At the ML-r²SCAN level, a (111)-oriented surface of Sb4CoO8 (space group Cmmm, #65) shows a surface energy of 0.2 J/m².

According to ML-r2SCAN+rVV10, ScAl3C3(0001) on top of V3Si(111) (remark: this method failed a lab check) has a work of separation per unit area of 3.8 J/m².

At the ML-r²SCAN level, Al2InB2Au (space group R3m, #160) shows a shear modulus G of 53 GPa.

According to ML-r2SCAN+rVV10, monolayer PtS2 in contact with TaS2 has an energy per unit area to separate the interface into unrelaxed slabs of 0.3 J/m².

According to ML-HSE06, V_Ru in TiRu2O6 (space group C2/c, #15) (remark: further charges may be stable) has a (−1/0) charge transition level above the VBM of 0.7 eV.

According to ML-r²SCAN, Sn2Si2O7 (space group Pn-3) (at 300 K) has a lattice thermal conductivity κ_pure of isotopically pure material of 2.7 W/(m·K).

At the ML-HSEsol level, Cu2HgSnTe3Se (space group Cm, #8) shows a predicted VBM–CBM gap of 0.3 eV.

At the ML-r²SCAN level, a-Al2O3 with a Lu3Ca overlayer (remark: a learned potential made the glass; this method failed a lab check) shows an eWF of 3.3 eV.

At the ML model of the study of a defect (r2SCAN+rVV10, against HSE06's band edges) level, Sb_Mg in MgTe (space group P63/mmc, #194) (remark: further charges may be stable) shows a defect formation energy (DFE) with EF at the center of the band gap, under defect-favoring growth conditions of 0.6 eV.

At the ML-r2SCAN+U level, NiGeO2 (space group Pm, #6) shows an average electron effective mass of 1.0 m_e.

According to ML-r2SCAN on a learned potential's paths, vacancy-mediated nitrogen self-diffusion in HfGe11N16 (space group Pm, #6) (ion charge: -3, path: the easiest) has an activation barrier for hopping of 1.5 eV.

According to ML-r2SCAN+rVV10, monolayer SnSe on TaC(100) has an energy per unit area to separate the interface into unrelaxed slabs of 0.9 J/m².

At the ML-r2SCAN with HSE06 band edges level, YGa2 deposited on Si(111), with Cl segregated at the interface (remark: this method failed a lab check) shows a φBn of 0.4 eV.

At the ML model of a dielectric-dependent hybrid + spin-orbit coupling level, the interface of PbHf0.75Sn0.25O3 with KNbO3, coherently strained to (001)-oriented PbHf0.75Sn0.25O3 (remark: this method failed a lab check) shows a valence band offset Ev(first layer) − Ev(second layer) of 0.4 eV.

At the ML-HSE06 level, Pb_Bi in Bi2O3 (space group Pccn, #56) (remark: further charges may be stable) shows a (−1/0) charge transition level above the VBM of 0.7 eV.

At the ML-r²SCAN level, the (110) surface of CaPb3 (space group Pm-3m) shows a *OH adsorption energy ΔE from r2SCAN of -1.0 eV.